Estimated by a model fitted to DFT

When Ge in place of one Si atom paired with a Pd_Si substitution in diamond cubic Si [Fd-3m] is calculated with ML-HSE06, the binding energy of the complex formed via Ge_Si(0) + Pd_Si(0) → Ge_Si–Pd_Si(0) is 0.1 eV.
We ran surrogate HSE06 on B on the Hf site paired with substitutional S on the O sublattice in m-HfO2 and found that its binding energy of the pair in charge state +7 is 4.78 eV.
When B on Ge's site next to interstitial Cr in α-Ge is calculated with ML-HSE06, the binding energy associated with B_Ge(-1) + Cr_i(+1) → B_Ge–Cr_i(0) is 0.44 eV.
We ran surrogate HSE06 on the C_O-P_La pair in hexagonal La2O3 and found that its binding energy (positive if they attract) (C_O(-2) + P_La(0) → C_O–P_La(-2)) is 1.93 eV.
When the Si_Zr substitutional defect with the Li_Zr substitutional defect as its nearest neighbour in HfZrO4 [Pc] (an ordered alloy) is calculated with ML-estimated HSE06, the reaction energy gain for Li_Zr(0) + Si_Zr(+1) → Li_Zr–Si_Zr(+1) is 1.04 eV.
We ran ML-estimated r2SCAN on Co on interstitial sites in charge state +2 in AlAs (zinc-blende) and found that its migration enthalpy is 0.65 eV.
When migration of interstitial scandium in HfSiO4 [I41/amd] (zircon-type, charge +3) is calculated with surrogate r2SCAN, the diffusion barrier is 0.83 eV.
We ran estimated HSE06 on a nearest-neighbor pair of a C atom at an interstitial site and Ga in place of one W atom in tungstenite (WS2) [P63/mmc] and found that its binding energy (positive if they attract) (Ga_W(-1) + C_i(+2) → Ga_W–C_i(+1)) is 2.11 eV.
We ran ML-HSE06 on a Cl_C substitution next to O at a C site in 4H-SiC [P63mc] and found that its binding energy at E_F = the conduction band's bottom is 1.23 eV.
When the Zn_Al-Mn_i pair in α-Al2O3 is calculated with surrogate HSE06, the binding energy (positive if they attract) (Zn_Al(0) + Mn_i(+3) → Zn_Al–Mn_i(+3)) is 1.77 eV.
We ran ML-predicted HSE06 on Se_int in charge state +4 in ZrSiO4 (zircon-type) and found that its diffusion barrier is 1.75 eV.
We ran surrogate HSE06 on a complex of the N_O substitutional defect and a single N atom replacing O at nearest-neighbour separation in tetragonal rutile SnO2 (remark: shallow levels aren't counted) and found that its transition level above valence band (+3/+2) is 1.4 eV.
When a nearest-neighbor pair of S replacing a N atom and Mn in place of one Ga atom in wurtzite GaN is calculated with surrogate HSE06 (remark: shallow levels aren't counted), the +1/0 ionization level above the VBM is 1.22 eV.
When the +3 state of interstitial Ta atoms in β-Si3N4 is calculated with surrogate r2SCAN, the migration enthalpy is 0.97 eV.
We ran estimated HSE06 on interstitial Fe next to interstitial Li in monoclinic Ga2O3 (remark: shallow levels aren't counted) and found that its transition level above valence band (+2/+1) is 3.29 eV.
When cobalt migration by the interstitial mechanism in GaAs [F-43m] (zinc-blende, charge 0) is calculated with ML-HSE06, the hopping barrier for long-range diffusion is 0.28 eV.
When interstitial vanadium diffusion in GeO2 [P3_121, No. 152] (α-quartz, 5+ charge state) is calculated with estimated HSE06 hybrid DFT, the migration barrier is 1.2 eV.
We ran estimated HSE06 on the Te-on-O substitution adjacent to an interstitial O atom in rock-salt MgO and found that its binding energy with the Fermi level at the valence band's top is 1.01 eV.
When Ga substituting for O next to Hf replacing a Ti atom in anatase (TiO2) is calculated with ML-predicted HSE06 (remark: shallow levels aren't counted), the position of the +5/+3 level above the VBM is 2.27 eV.
We ran ML-predicted HSE06 on a nearest-neighbor pair of S in place of one O atom and Li substituting for Zr in monoclinic ZrO2 (remark: shallow levels aren't counted) and found that its ε(-1/-3) above the valence band maximum is 2.85 eV.
When the 1NN complex of an interstitial Ni atom with substitutional Sn on the Al site in wurtzite AlN is calculated with ML-HSE06, the binding energy (positive if they attract) (Sn_Al(-1) + Ni_i(0) → Sn_Al–Ni_i(-1)) is 0.73 eV.
We ran ML-estimated HSE06 on the V_Sb defect in the first coordination shell of the Mg_Ga substitutional defect in zinc-blende GaSb [F-43m] (remark: shallow levels aren't counted) and found that its transition level above valence band (0/-2) is 0.56 eV.
We ran ML-r2SCAN on Si_N with a neighbouring V_N in ZrN (rock-salt) and found that its kinetic barrier to long-range diffusion is 4.07 eV.
When migration of interstitial tellurium in SiO2 [P3221] (α-quartz, charge +2) is calculated with ML-predicted HSE06, the rate-limiting migration barrier is 0.56 eV.